Estimates, from a fitted model

For each compound: ML-estimated Debye θ [K]; ML-estimated heat conductivity [W/(m K)]
SrSb₂Rh: 230 9.7
LaAl₂Pt₂ (I4/mmm, tetragonal): 210 18.8
DyNbSc: 220 13.2
BaSr₃SiN₄ (I4₁/a, tetragonal): 300 1.40
PbIn6S10: 240 1.08
K₆TaAs₄: 170 0.97
Au₀.₁₁Rh₀.₈₉Te₂: 220 7.1
Y₀.₀₁Mg₂.₉₉Bi₀.₂₂Sb₁.₇₈ (P3̄m1, trigonal): 220 1.36
Co₆Tl₂Sn₃Ti₃: 340 4.59
chromium selenide bromide (Pmmn, orthorhombic): 210 4.21
Al₂SiW₅: 400 16.5
HfGd₉AlCo₂Sn₂₁: 230 9.8
Ca₅Ti₆Ga₆Cu₂O₂₈: 500 2.37
Mo₃Pt₇: 350 36.0
MoO2(PO3)2 (P21/c): 450 4.57
LaPt₀.₈Si₁.₂: 260 8.5
CaErCuClO₃: 350 4.03
Mg₂NiS₆: 400 3.14
Sr₃P₇: 300 1.81
Co₆Ni₆Ge: 430 52
HfNb: 160 18.3
Ru2Rh3B (P4332): 400 22.0
CeCo₂B₂C (I4/mmm, tetragonal): 500 10.5
AlGa6Si9Au5: 290 19.2